Estimated by a model fitted to DFT

[ML-r2SCAN+rVV10] 413 MAX phase AlTi₄N₃(0001) on top of cubic TiC(100): interface separation energy = 4.3 J/m²
[ML-r2SCAN+rVV10] t-HfO₂(100) on top of orthorhombic ScAlO₃(001): interface separation energy = 2.4 J/m²
[ML-r2SCAN+rVV10] P4/mmm TiAl(110) on P-43m Cu3NbSe4(100) (remark: this method failed a lab check: work of separation): interface separation energy = 1.5 J/m²
[ML-r2SCAN+rVV10] La(001)/TaN-terminated ε-TaN-type TaN(0001) interface (remark: this method has passed no lab check, and failed one on pairs that react): work of interfacial separation per unit area = 3.4 J/m²
[ML-r2SCAN+rVV10] tetragonal SrGa₄(101) on top of MAX-phase Zr₂InN(0001): interface separation energy = 3.2 J/m²
[ML-r2SCAN+rVV10] cubic ZrRh₃(110) on top of trigonal Sb₂Te(0001): interface separation energy = 2.9 J/m²
[ML-r2SCAN+rVV10] orthorhombic LaRh(111) on top of B1 ThSe(100): interface separation energy = 1.6 J/m²
[ML-r2SCAN+rVV10] cubic BeSe(111)A on top of tetragonal SrMoO₄(001): interface separation energy = 0.6 J/m²
[ML-r2SCAN+rVV10] hexagonal BN(0001) on top of trigonal Mg₄Ta₂O₉(0001): interface separation energy = 0.5 J/m²
[ML-r2SCAN+rVV10] trigonal Co₂AlSi₂(0001) on top of rhombohedral Bi₂Te₃(0001) (remark: this method failed a lab check: work of separation): interface separation energy = 0.4 J/m²
[ML-r2SCAN+rVV10] face-centered cubic Al(111) on top of tetragonal MoO₂(101): interface separation energy = 2.3 J/m²
[ML-r2SCAN+rVV10] rhombohedral Pt₂Te₃(0001) on top of yellow TlI(010) (remark: this method failed a lab check: work of separation): interface separation energy = 0.3 J/m²
[ML-r2SCAN+rVV10] Im-3m K(111) on Fm-3m DyH2(111): interface separation energy = 0.5 J/m²
[ML-r2SCAN+rVV10] Pnma Ir3Si4(100) on Pnma SrHfO3(010) (remark: this method failed a lab check: work of separation): interface separation energy = 1.8 J/m²